## Nb<sub>2</sub>SrO<sub>4</sub> (space group Pbcm), substitutional Cl impurity at the O site (ClO)
ML-HSE06 results
remark: further charges may be stable
(+/0) level relative to the valence band maximum: 0.7 eV

## LiAsSe2 (space group Cc), Br on As's site
ML-HSE06 results
remark: further charges may be stable
(+/0) level relative to the valence band maximum: 0.4 eV

## Sc4O3N2 (space group Cmcm), interstitial O
ML-HSE06 results
remark: further charges may be stable
(+/0) level relative to the valence band maximum: 0.3 eV

## zinc monosulfide (space group F-43m), substitutional Cl impurity at the S site (ClS)
ML-HSE06 results
remark: further charges may be stable
(+/0) level relative to the valence band maximum: 3.4 eV

## Li2MgSi (space group P-43m), Al on Mg's site
ML-r²SCAN with HSE06 band edges results
remark: further charges may be stable
(+/0) level relative to the valence band maximum: 0.5 eV

## indium mononitride (space group F-43m), substitutional Sn impurity at the In site (SnIn)
ML-HSE06 results
remark: further charges may be stable
(+/0) level relative to the valence band maximum: 0.5 eV

## Sr2(N2O4)Br2·2H2O (space group C2/m), N vacancy
ML-HSE06 results
remark: further charges may be stable
(+/0) level relative to the valence band maximum: 1.9 eV

## silver pertechnetate (space group I4<sub>1</sub>/a), substitutional vanadium impurity at the Tc site
ML-HSE06 results
remark: further charges may be stable
(+/0) level relative to the valence band maximum: 1.0 eV

## C₄H₆AgN₃ (space group I4̄2d), Si substituting for N
ML-HSE06 results
remark: further charges may be stable
(+/0) level relative to the valence band maximum: 0.3 eV

## radium carbonate (space group Pmmn), substitutional N impurity at the O site (NO)
ML-HSE06 results
remark: further charges may be stable
(+/0) level relative to the valence band maximum: 0.4 eV

## Hg<sub>3</sub>Nb<sub>2</sub>Sm<sub>2</sub>Li<sub>6</sub>O<sub>13</sub> (space group P2<sub>1</sub>/c), substitutional F impurity at the O site (FO)
ML-HSE06 results
remark: further charges may be stable; 4f levels left out
(+/0) level relative to the valence band maximum: 2.5 eV

## strontium carbonate (space group Pnma), O vacancy (VO)
ML-DD-RSH-CAM results
remark: further charges may be stable
(+/0) level relative to the valence band maximum: 4.6 eV

## Zr<sub>3</sub>O<sub>3</sub>N<sub>2</sub> (space group Cm), substitutional vanadium impurity at the Zr site
ML-r²SCAN with HSE06 band edges results
remark: further charges may be stable
(+/0) level relative to the valence band maximum: 1.9 eV

## BiKO4 (space group C2), K vacancy
ML-HSE06 results
remark: further charges may be stable
(+/0) level relative to the valence band maximum: 0.7 eV

## zinc selenogallate (space group I-4), substitutional Al impurity at the Zn site (AlZn)
ML-HSE06 results
remark: further charges may be stable
(+/0) level relative to the valence band maximum: 2.5 eV

## Pr₆N₃S₄Br (space group Pnma), As substituting for Br
ML-r²SCAN with HSE06 band edges results
remark: further charges may be stable; 4f levels left out
(+/0) level relative to the valence band maximum: 0.6 eV

## Cd<sub>2</sub>HgSe<sub>2</sub>S (space group Cmc2<sub>1</sub>), substitutional F impurity at the Se site (FSe)
ML-HSE06 results
remark: further charges may be stable
(+/0) level relative to the valence band maximum: 1.2 eV

## BaLa2Ga2As4 (space group C2/c), As vacancy
ML-DD-RSH-CAM results
remark: further charges may be stable
(+/0) level relative to the valence band maximum: 0.6 eV

## AgNa<sub>2</sub>As (space group Cmcm), As-on-Ag antisite defect (AsAg)
ML-HSE06 results
remark: further charges may be stable
(+/0) level relative to the valence band maximum: 0.4 eV

## SnCa<sub>3</sub>O (space group Pm-3m), substitutional N impurity at the O site (NO)
ML-r²SCAN with HSE06 band edges results
remark: further charges may be stable
(+/0) level relative to the valence band maximum: 0.0 eV

## Cd3Se2S (space group Cc), I on Se's site
ML-HSE06 results
remark: further charges may be stable
(+/0) level relative to the valence band maximum: 1.7 eV

## trimagnesium diphosphide (space group Ia-3), substitutional W impurity at the P site (WP)
ML-r²SCAN with HSE06 band edges results
remark: further charges may be stable
(+/0) level relative to the valence band maximum: 1.1 eV

## Ge<sub>4</sub>Se<sub>3</sub>S (space group P-1), substitutional Ga impurity at the Ge site (GaGe)
ML-r²SCAN+rVV10 with HSE06 band edges results
remark: further charges may be stable
(+/0) level relative to the valence band maximum: 0.4 eV

## Al<sub>2</sub>InAs<sub>3</sub> (space group Cc), interstitial Al (Al<sub>i</sub>)
ML-HSE06 results
remark: further charges may be stable
(+/0) level relative to the valence band maximum: 2.0 eV

## ScBO3 (space group R-3c), Co on B's site
ML-HSE06 results
remark: further charges may be stable
(+/0) level relative to the valence band maximum: 1.1 eV

## MnLiSb (space group P4/nmm), Sb-on-Li antisite defect (SbLi)
ML-HSE06 results
remark: further charges may be stable
(+/0) level relative to the valence band maximum: 0.6 eV

## lanthanum fluoroselenide (space group P6<sub>3</sub>/mmc), substitutional S impurity at the Se site (SSe)
ML-r²SCAN with HSE06 band edges results
remark: further charges may be stable
(+/0) level relative to the valence band maximum: 0.3 eV

## ScBiO<sub>4</sub> (space group Cmmm), substitutional Zr impurity at the Sc site (ZrSc)
ML-DD-RSH-CAM results
remark: further charges may be stable
(+/0) level relative to the valence band maximum: 2.7 eV

## MgPbSe2 (space group P-4m2), interstitial Mg
ML-HSE06 results
remark: further charges may be stable
(+/0) level relative to the valence band maximum: 1.5 eV

## neodymium oxychloride (space group P4/nmm, no. 129), Fe atom occupying a Nd lattice site
ML-r²SCAN with HSE06 band edges results
remark: further charges may be stable; 4f levels left out
(+/0) level relative to the valence band maximum: 1.6 eV

## BeGe<sub>2</sub>Si<sub>3</sub>As<sub>2</sub> (space group P-4m2), Si vacancy (VSi)
ML-r²SCAN with HSE06 band edges results
remark: further charges may be stable
(+/0) level relative to the valence band maximum: 0.1 eV

## Sr<sub>7</sub>HfB<sub>6</sub>O<sub>18</sub> (space group R-3), substitutional Si impurity at the B site (SiB)
ML-r²SCAN with HSE06 band edges results
remark: further charges may be stable
(+/0) level relative to the valence band maximum: 4.2 eV